ML-r2SCAN+rVV10 gives Ge55Se32Zn13 glass (remark: a learned potential made the glass) a dens. of 5.02 g/cc.

ML-r2SCAN predicts that CsY3F10 (cesium yttrium fluoride) (Fm-3m) has a high-frequency dielectric constant of 2.40.

ML-HSE06 predicts that an Er-for-In substitution in indium nitride (P6_3mc) (remark: further charges may be stable; 4f levels left out) has a (0/+) thermodynamic transition level above the valence band edge of 0.01 eV.

ML-r2SCAN+rVV10 with HSE06 band edges gives a Zr2InN(0001)/indium nitride (10-10) stack (remark: this method failed a lab check) an n-SBH of -0.75 eV.

ML-r2SCAN predicts that the (011) face of KRh2O4 (potassium rhodium oxide) (P2_1/m) has a specific surface energy of 0.89 J/m².

an ML model of a learned potential gives Se13Si25Te62 glass a dens. of 4.36 g/cc.

ML-r2SCAN predicts that the (103) surface of Ca2NbSi3 (I41md) has a specific surface energy of 1.03 J/m².

ML-r2SCAN predicts that BaY2Mg2C3 (barium yttrium magnesium carbide) (P1) has an estimated electronic band gap of 0.00 eV.

ML-r2SCAN predicts that intermetallic HfMnRh4Zn2 (112) (P4/mmm) has a work function φ of 4.50 eV.

ML-r2SCAN+rVV10 predicts that La3Hf4Ga3Ru8Rh2 (P-62m) has a compression modulus of 159 GPa.

ML-r2SCAN+rVV10 with HSE06 band edges predicts that a La-for-Mg substitution in ordered Mg0.25Hg0.5Cd0.25Te (I-42m) (remark: further charges may be stable) has a (0/+) thermodynamic transition level above the valence band edge of 1.11 eV.

ML-r2SCAN gives YMg10Ta2Pd19 (P-4) a modulus of rigidity (G) of 40.7 GPa.

ML-r2SCAN predicts that ordered Si0.5Ge0.5Mo2O8 (C2/c) (remark: without LO-TO splitting) has a maximum zone-center phonon frequency (no LO-TO splitting) of 1055 1/cm.

ML-r2SCAN+rVV10 predicts that Si0.49Y0.28Al0.12Ti0.11O1.8 glass (remark: a learned potential made the glass) has a dens. of 3.45 g/cc.

ML-HSE06 gives amorphous Si68Al27Ti5 oxide (remark: a learned potential made the glass) an estimated band gap including tail states of 4.80 eV.

ML-r2SCAN gives the (101) face of Sr3Ga2P4 (strontium gallium phosphide) (C2/c) a VBM depth below vacuum of 3.85 eV.

ML-HSE06 gives Cs4Rb2Ir3F18 (cesium rubidium iridium fluoride) (P-1) an estimated electronic band gap of 1.76 eV.

ML-r2SCAN+rVV10 with HSE06 band edges gives P21/c NdS2(100) on I-42d MgGeAs2(001) (remark: 4f levels left out) an E_v(NdS2) - E_v(MgGeAs2) of -0.89 eV.

ML-r2SCAN+rVV10 gives I4/mmm Gd2BiO2(103) on R-3m Ba2NF(10-14) (remark: this method failed a lab check) a work per unit area to separate the interface into two free surfaces of 1.11 J/m².

an ML model of a dielectric-dependent hybrid+SOC predicts that NaTaO3/K0.5Na0.5Ta0.5Sb0.5O3 on Sr0.5Pb0.5HfO3(001) (remark: this method failed a lab check) has an E_c(K0.5Na0.5Ta0.5Sb0.5O3) - E_c(NaTaO3) of 0.32 eV.

ML-r2SCAN+rVV10 gives two-layer Cd2In2S5 (remark: this method failed a lab check) an energy per unit area required to separate the layers of 0.463 J/m².

ML-r2SCAN predicts that HfPd3 deposited on gallium nitride (000-1) has an energy per unit interface area of 1.68 J/m².

ML-r2SCAN+rVV10 predicts that titanium digermanide (111)/hexagonal silicon nitride (0001) (remark: this method failed a lab check) has a work per unit area to separate the interface into two free surfaces of 1.99 J/m².

an ML model of a dielectric-dependent hybrid+SOC gives the LaY0.75Al0.25O3/calcium hafnate heterojunction grown on Ca0.5Pb0.5SnO3(001) (remark: this method failed a lab check) an E_c(CaHfO3) - E_c(LaAl0.25Y0.75O3) of -0.54 eV.